{"compound": "Ir3BiO4Cl4", "space_group": "Amm2", "method": "ML-HSE", "estimated band gap [eV]": 2.06}
{"compound": "film of TaB2(10-11) (P6/mmm) on Ni3B(011) (Pnma)", "method": "ML-r2SCAN+rVV10", "remark": "this method failed a lab check", "work of separation [J/m²]": 4.14}
{"compound": "Mg3Pd4Zn", "space_group": "P3m1", "method": "ML-r²SCAN", "plasma frequency [eV]": 6.40}
{"compound": "interface between a-B0.6Sc0.4O1.9 and InAlAs2", "method": "ML-r2SCAN with hybrid band edges", "remark": "a learned potential made the glass; this method failed a lab check", "electron barrier [eV]": 2.49}
{"compound": "CuCo2Be2GaTe6", "space_group": "C2", "method": "ML-HSE06 with spin-orbit coupling", "estimated band gap [eV]": 1.16}
{"compound": "Cs3HSe2", "space_group": "P21/c", "system": "(001) surface", "method": "ML-r2SCAN+rVV10", "surface energy [J/m2]": 0.23}
{"compound": "Tc4HfSb3", "space_group": "I4/mcm", "system": "(111) surface", "method": "ML-r²SCAN", "work function [eV]": 4.39}
{"compound": "PdCaPO6", "space_group": "P2/c", "method": "ML-r²SCAN", "remark": "without LO-TO splitting", "highest zone-center phonon [cm-1]": 950}
{"compound": "Pd3S(110) (Cmcm)/BaHfN2(001) (P4/nmm) interface", "method": "ML-r2SCAN+rVV10 with HSE06 band edges", "remark": "this method failed a lab check", "electron barrier [eV]": 1.32}
{"compound": "Pd(111) deposited on Li3PO4(110) (lithiophosphate type)", "method": "ML-r2SCAN+rVV10", "remark": "this method failed a lab check", "work of separation [J/m²]": 0.66}
{"compound": "CaAl2O4", "space_group": "Fd-3m", "system": "O migration by the vacancy mechanism, charge: -2, path: the easiest", "method": "ML-HSE06 on a learned potential's paths", "migration barrier [eV]": 0.46}
{"compound": "As", "space_group": "R-3m", "method": "ML-r2SCAN+rVV10, quasi-harmonic to first order", "mean linear thermal expansion at 300 K by r2SCAN [10⁻⁶/K]": 12.7}
{"compound": "Ti2CdSrO6", "space_group": "C2/c", "method": "ML-r²SCAN", "formation energy [eV/atom]": -2.92}
{"compound": "Sc2LuSe6", "space_group": "P-3m1", "system": "(11-20) surface", "method": "ML-RPBE", "surface energy [J/m2]": 0.13}
{"compound": "Ga3La2Ge", "space_group": "Fmmm", "system": "vacancy-mediated La self-diffusion, path: the easiest", "method": "ML-r2SCAN on a learned potential's paths", "migration barrier [eV]": 2.41}
{"compound": "V2ZnSrO7", "space_group": "P2_1/c", "method": "ML-r²SCAN", "hole mass [m_e]": 7.3}
{"compound": "ZrSi2N4", "space_group": "P61", "system": "P on Si's site", "method": "ML-r2SCAN with HSE06 band edges", "remark": "further charges may be stable", "transition level above valence band (+1/0) [eV]": 3.49}
{"compound": "Li2Ce6O13", "space_group": "C2/m", "system": "F on O's site, in the growth that favours it most", "method": "ML-r2SCAN with HSE06 band edges", "remark": "further charges may be stable", "formation energy with Fermi level in mid gap [eV]": -1.01}
{"compound": "In4Rh8Ca", "space_group": "I4/mmm", "method": "ML-r²SCAN", "estimated band gap [eV]": 0.00}
{"compound": "glassy TaSiPOx (Ta:Si:P = 73:15:12)", "method": "ML-r2SCAN+rVV10", "remark": "a learned potential made the glass", "Young's modulus [GPa]": 80}
{"compound": "Zr on amorphous Al2O3 with 7 O/nm² between them", "method": "ML-r²SCAN", "remark": "a learned potential made the glass", "unrelaxed work of separation [J/m²]": 2.52}
{"compound": "interface between NiW and a-ZrO2", "method": "ML-r²SCAN", "remark": "a learned potential made the glass", "unrelaxed work of separation [J/m²]": 2.56}
{"compound": "Tl4Pd11NiH3", "space_group": "P4mm", "method": "ML-r²SCAN", "shear modulus [GPa]": 43.7}
{"compound": "CaF2(111) (Fm-3m)/Ca2V2O7(001) (P-1) interface", "method": "ML-r2SCAN+rVV10 with HSE06 band edges", "valence offset (film less substrate) [eV]": -1.96}